These calculated values have been blurred a little, so none is exact

| crystal | space group | system | theory | remark | result |
|---|---|---|---|---|---|
| 4H-SiC | - | Ge_Si-V_Si complex | approximate HSE06 | Ge_Si–v_Si(+1) can rearrange into a lower defect; Ge_Si–v_Si(0) can rearrange into a lower defect; Ge_Si–v_Si can rearrange into a lower defect; at or just beyond a band edge in HSE06 | transition level for +1/0 relative to the VBM 0.52 eV |
| HfZrO4 | Pc | Si on Hf's site next to a vacancy of Zr, an ordered alloy | approximate HSE06 | Si_Hf–v_Zr(0) can rearrange into a lower defect; the host may rearrange around Si_Hf–v_Zr(0); the host may rearrange around Si_Hf–v_Zr(-1); Si_Hf–v_Zr can rearrange into a lower defect | ε(0/-1) above the valence band maximum 1.63 eV |
| β-Ga2O3 | C2/m | Ge_Ga substitution paired with Mg replacing a Ga atom | approximate HSE06 | - | +1/0 level relative to the VBM 0.51 eV |
| HfO2 | Pca21 | tungsten migration by the interstitial mechanism, polar orthorhombic, charge +6 | approximate HSE06 | - | energy barrier for diffusion (excluding formation) (along [0 0 1]) 2.61 eV |
| silicon | - | C_Si-Zn_Si complex | approximate HSE06 | - | binding energy (positive if they attract) (C_Si(0) + Zn_Si(-2) → C_Si–Zn_Si(-2)) 0.4 eV |
| Al2O3 | R-3c | mobile interstitial Zr in charge state +2, corundum | approximate HSE06 | - | kinetic barrier to long-range diffusion (along [0 0 1]) 2.91 eV |
| wurtzite ZnO | P63mc | Li substituting for Zn next to Sn at a Zn site | approximate HSE06 | a level of Li_Zn(0) may be missing; Li_Zn probably holds its hole too weakly here | binding energy of the neutral pair 2.64 eV |
| hexagonal GaN | - | complex of scandium substituting for gallium and a vacant nitrogen site | approximate HSE06 | - | transition level above valence band (+1/0) 2.79 eV |
| bulk hexagonal BN | - | diffusing Mn interstitials in charge state +2, unpaired electrons: 5 | approximate r2SCAN | - | migration enthalpy (within the (0 0 1) plane) 0.42 eV |
| rock-salt MgO | - | complex of the Ga_Mg substitutional defect and N substituting for O at nearest-neighbour separation | approximate HSE06 | - | ε(0/-2) referenced to the valence band edge 6.54 eV |
| TiO2 | - | +1 state of Na_i, anatase | approximate r2SCAN | - | migration barrier (in all three dimensions) 0.3 eV |
| quartz (SiO2) | P3221 | complex of a C_Si substitution and a fluorine interstitial | approximate HSE06 | C_Si–F_i can rearrange into a lower defect; F_i can rearrange into a lower defect | reaction energy gain for C_Si(0) + F_i(-1) + e⁻ → C_Si–F_i(-2) -0.79 eV |